| Crystal | Space group | Case | Method | Remark | Result |
|---|---|---|---|---|---|
| Ni2Ta2O7 | Fd-3m | - | ML-DFT-r2SCAN | - | enthalpy of formation -2.37 eV/atom |
| a-Ge–Si–S (36 at.% Ge, 15 at.% Si and 49 at.% S) | - | - | ML-DFT-HSE06 | a learned potential made the glass | predicted bandgap without tail states 2.19 eV |
| FrK2Ag3P2 | R-3m | - | ML-r²SCAN+rVV10 | - | me* 0.30 m_e |
| film of ErPt3 on AlGaN2(10-10) | - | - | ML-DFT-r2SCAN | - | interfacial energy σ 1.30 J/m2 |
| CuTaSe3 | P21/m | (101) surface | ML-r²SCAN+rVV10 | - | work function Φ 5.33 eV |
| a-Si0.42Mg0.32Al0.26Ox | - | - | ML-DFT-r2SCAN | a learned potential made the glass | formation energy E_f -2.98 eV/atom |
| Pt with Ba in solid solution (450 K) | - | - | ML-DFT-r2SCAN | - | free energy of grain boundary segregation -2.00 eV |
| I-4 ZnGa2Se4(100) on F-43m InAs(111)A, fit 2 | - | - | ML-r²SCAN+rVV10 | this method failed a lab check | interfacial work of separation 1.07 J/m2 |